Surrogate-model predictions

Formula	Theory	Remark	Work of separation W_sep [J m-2]
cubic NbIr₃(110)/cubic CdTe(110) stack	estimated r2SCAN+rVV10	this method failed a lab check: work of separation	2.23